These calculated values have been blurred a little, so none is exact

approximate HSE06 hybrid DFT predicts that the Hf_{La}–Al_{La} center in hexagonal La₂O₃ (remark: a level of Hf_La(0) may be missing) has an E_bind (> 0 is attractive) for Al_{La}⁻¹ + Hf_{La}⁰ -> (Al_{La}-Hf_{La})⁻¹ of 0.46 eV. approximate HSE06 hybrid DFT predicts that the Lu_{Hf}–F_{O} center in monoclinic HfO₂ has an E_bind (> 0 is attractive) for F_{O}⁰ + Lu_{Hf}⁻¹ -> (F_{O}-Lu_{Hf})⁻¹ of 0.55 eV. approximate HSE06 hybrid DFT predicts that C on O's site next to N on O's site in α-Al2O3 (R-3c) has a (-1/-2) charge transition level above the VBM of 5.59 eV. approximate HSE06 hybrid DFT gives the V_{W}–Cl_{Se} center in 2H-WSe₂ an E_bind (> 0 is attractive) for Cl_{Se}⁺¹ + V_{W}⁻¹ -> (Cl_{Se}-V_{W})⁰ of 1.97 eV. approximate r2SCAN meta-GGA predicts that Li migration by the interstitial mechanism in Y3Al5O12 (Ia-3d) (garnet, charge +1) has a three-dimensional migration energy of 0.09 eV. approximate HSE06 hybrid DFT predicts that the V_{Zn}–P_{Te} center in Te1 Zn1 (remark: P_Te–v_Zn can rearrange into a lower defect) has an E_bind (> 0 is attractive) for P_{Te}⁻¹ + V_{Zn}⁰ -> (P_{Te}-V_{Zn})⁻¹ of 0.26 eV. approximate HSE06 hybrid DFT predicts that Ni migration by the interstitial mechanism in BAs (F-43m) (zinc-blende, charge 0) has a three-dimensional migration energy of 1 eV. approximate HSE06 hybrid DFT predicts that the V_{Ga}–Si_{Ga} center in Ga1 N1 has an E_bind (> 0 is attractive) for Si_{Ga}⁺¹ + V_{Ga}⁻² -> (Si_{Ga}-V_{Ga})⁻¹ of 1.53 eV. approximate HSE06 hybrid DFT predicts that the Si_{C}–Cl_{C} center in 4H-SiC has an E_bind (> 0 is attractive) for Fermi energy at the valence band edge of -0.11 eV. approximate HSE06 hybrid DFT predicts that the V_{B}–Si_{B} center in h-BN (P6₃/mmc, hexagonal) (remark: Si_B–v_B(-3) may not be converged; v_B(-3) may not be converged; v_B can rearrange into a lower defect) has an E_bind (> 0 is attractive) for Fermi energy at the conduction band edge of 0.51 eV. approximate HSE06 hybrid DFT predicts that the V_{Sr}–Sc_{Ti} center in antiferrodistortive SrTiO₃ (remark: sensitive to the host's soft mode; the perfect host can distort, which the reference lacks; the host may rearrange around Sc_Ti–v_Sr(0); the host may rearrange around v_Sr(0)) has an E_bind (> 0 is attractive) for neutral defects of 0.62 eV. approximate HSE06 hybrid DFT gives In on Ga's site next to interstitial Ga in β-Ga2O3 (C2/m) an E_bind (> 0 is attractive) for neutral defects of 0.04 eV. approximate HSE06 hybrid DFT predicts that the Na_{Zn}–Na_{Zn} center in O1 Zn1 (remark: a level of Na_Zn may be missing) has an E_bind (> 0 is attractive) for Na_{Zn}⁻¹ + Na_{Zn}⁻¹ + h⁺ -> (Na_{Zn}-Na_{Zn})⁻¹ of 0.3 eV. approximate HSE06 hybrid DFT predicts that Al on Zr's site next to Si on Zr's site in monoclinic ZrO2 (P21/c) (remark: the host may rearrange around Al_Zr–Si_Zr(+2); the host may rearrange around Al_Zr(+1)) has an E_bind (> 0 is attractive) for Fermi level at the host's own trapped hole's level of 0.9 eV. approximate HSE06 hybrid DFT gives the Hf_{Si}–B_{Si} center in beta-Si₃N₄ an E_bind (> 0 is attractive) for B_{Si}⁰ + Hf_{Si}⁰ -> (B_{Si}-Hf_{Si})⁰ of 0.71 eV. approximate HSE06 hybrid DFT gives the Be_{C}–Al_{C} center in diamond (C) an E_bind (> 0 is attractive) for Al_{C}⁰ + Be_{C}⁺¹ -> (Al_{C}-Be_{C})⁺¹ of 5.11 eV.